Estimates, from a fitted model

Among its properties, Cl₃HfNPd has an ML-estimated high-frequency dielectric constant of 4.25.
Cd0.97Ge0.03As2 (RT): ML-estimated ion-clamped dielectric constant = 11.2